crystal  symmetry  method  remark  estimated bandgap [eV]
CoC4P2H4Cl2  Cmmm  ML-HSE06  -  3.03
Ca(BF4)F  #97  ML-G0W0 with spin-orbit coupling  -  11.26
DySCl  P4/nmm  ML-HSE06+D3  4f levels left out  2.39
La6Ge2RhS7O7  P1  ML-HSEsol  -  2.18